Estimates, from a fitted model

Table. ML-estimated bulk modulus [GPa].
K10Ge4O13 is 43.2
palladium dinitride (PdN2) is 127
HoRu2AlC is 168
MoP2O8 is 42.3
Cd2S2O7 is 59
Ti2InSe is 102
La3Y8Al3Ge12Co3 is 89
Nb5Ge4 is 178